A fitted model's guesses (not calculations):

Formula	Space group	Theory	Result
KAgO	I4/mmm	ML-r2SCAN and r2SCAN+rVV10	lattice contribution to the static dielectric constant 2.23
CeCrS3	Pnma	ML-DFT-r2SCAN	phonon contribution to the Helmholtz free energy (T = 50 K) 39.4 meV/atom
CaSnO₃	P2₁/c	ML-r2SCAN + spin-orbit coupling	r2SCAN gap with SOC 3.31 eV
CuHgAlTe₃	C222₁	ML-r2SCAN+rVV10 and r2SCAN	intensity of the strongest IR band 255 km/mol